Approximate values from a learned model for possibly hypothetical materials.

Crystal & Symmetry & System & Functional & Result \\
\hline
Zn2Ni3As & R-3m & (0001) surface & ML-RPBE & adsorption energy of N by RPBE 0.67 eV \\
monoclinic Hf2SbN2 & C2/m & (20-3) facet & an ML model of the study of adsorption in HSE06+D4 (starting from r²SCAN's structures) & adsorption energy of CO by HSE06+D4 -1.08 eV \\
Ca6Sn2NSe & Fm-3m & (110) surface & ML-RPBE & adsorption energy of CO by RPBE -0.98 eV \\
tetragonal Cu3GeS4 & I-42m & (001) facet & ML-RPBE & adsorption energy of H by RPBE -0.23 eV \\
tetragonal MnNiRh2 & P4/mmm & (102) facet & ML-r²SCAN & adsorption energy of CO by r2SCAN -2.20 eV \\
Ge4Cu2O & Fd-3m & (111) surface & ML-r²SCAN & adsorption energy of H2O by r2SCAN -0.54 eV \\
Hf5ZrC6 & P3m1 & (10-10) surface & an ML model of the study of adsorption in HSE06+D4 (starting from r²SCAN's structures) & adsorption energy of N by HSE06+D4 -1.19 eV \\
orthorhombic Rh5Al & Cmmm & (111) facet & an ML model of the study of adsorption in HSE06+D4 (starting from r²SCAN's structures) & adsorption energy of CO by HSE06+D4 -2.48 eV \\